Predictions of a model fitted to DFT for possibly hypothetical materials (not simulated directly).

Q: What does ML-r2SCAN give for a neutral In vacancy in Li2Mg2In2Cu2Te6S [C2221] (In-rich)?
A: The formation energy is 2.9 eV.

Q: What does ML-r2SCAN give for TcBC [Cmcm]?
A: The estimated electronic band gap is 0.0 eV.

Q: What does an ML model of a dielectric-dependent hybrid+SOC give for the junction between LaAlO3 and KNb0.25Sb0.75O3 (substrate: LSAT(001)) (remark: this method failed a lab check)?
A: The valence band offset Ev(LaAlO3) − Ev(KNb0.25Sb0.75O3) is 0.6 eV.

Q: What does ML-r2SCAN give for a dilute Zr dopant in Ag [P63/mmc]?
A: The impurity solution energy relative to its pure element is 0.4 eV.

Q: What does ML-r²SCAN+rVV10 give for (H3O)4HfTaCl12 [P-1]?
A: The bulk modulus B0 is 12 GPa.

Task: estimate the ML-r²SCAN+rVV10 with HSE06 band edges result for Na(110) on CaTiO3(001) (orthorhombic perovskite structure).
Answer: electron Schottky barrier -0.1 eV

Q: What does ML-HSE06 give for Al4CdHgSe4S4 [Pmn21]?
A: The estimated electronic band gap is 2.7 eV.

Task: estimate the ML-r2SCAN result for a-Al0.94Si0.06O1.291N0.16 (remark: a learned potential made the glass).
Answer: static dielectric constant 9

Q: What does ML-r2SCAN give for the (010) facet of intermetallic Mg7Pd2Ti2 [C2/m]?
A: The surface energy per unit area is 1.1 J/m².

Q: What does ML-r²SCAN+U give for the (10-14) facet of lithium lead manganese fluoride Li2PbMnF6 [R3]?
A: The surface energy per unit area is 0.5 J/m².

Task: estimate the ML-r²SCAN+rVV10 result for a-Ge6As21Sb14Se59 (at.%) (remark: a learned potential made the glass).
Answer: density 4.6 g/cm^3

Task: estimate the ML-r2SCAN result for a-(La2O3)0.493(MgO)0.388(TiO2)0.119 (remark: a learned potential made the glass).
Answer: formation energy -3.3 eV per atom